Machine-learned estimates follow: all values approximate what the named method would give, and none is a calculation or measurement. Some random noise has been added.

Modelling an interstitial Au atom adjacent to Ca occupying one Ge site in Ge with estimated HSE06, one finds that the neutral-pair binding energy (positive when the pair is more stable than its separate neutral parts) is 2.69 eV.
For interstitial Ru and S substituting for Si side by side in SiGe, we find the estimated HSE06 association energy (energy released on pairing, with all species neutral) to be about 1.0 eV.
For a system consisting of the 1NN complex of substitutional Ga on the Si site with B at a site normally held by Si in Si (Fd-3m) (remark: all defects neutral), the estimated HSE06 pair binding energy is 0.22 eV.
The estimated HSE06 result for the defect-pair binding energy (all species neutral, positive for attraction) of the 1NN complex of H at an interstitial site with O at a site normally held by Si in SiGe is 2.1 eV.
